Surrogate-model predictions for materials that may not exist (not simulated directly)

Within ML-r2SCAN, La$_2$NiIrGa (No. 129) is found to have an interband ε$_2$ at 2 eV of 19. AlGa$_2$ (No. 194) was studied in ML-r2SCAN, where its interband ε$_2$ at 2 eV equals 16. Within ML-r2SCAN, LaBa$_6$In (No. 187) is found to have an interband ε$_2$ at 2 eV of 12. Y$_3$RuSi$_2$Zr$_2$Sn (No. 38) was studied in ML-r2SCAN, where its interband ε$_2$ at 2 eV equals 17. SrGa$_2$Si$_2$ (No. 63) was studied in ML-r2SCAN, where its interband ε$_2$ at 2 eV equals 21. Within ML-r2SCAN, Ba$_5$Al$_5$Si (No. 187) is found to have an interband ε$_2$ at 2 eV of 18. Within ML-r2SCAN, V$_2$Pt$_9$Zn (No. 123) is found to have an interband ε$_2$ at 2 eV of 39. Within ML-r2SCAN, Ce$_2$Co$_4$OsB$_4$ (No. 69) is found to have an interband ε$_2$ at 2 eV of 26.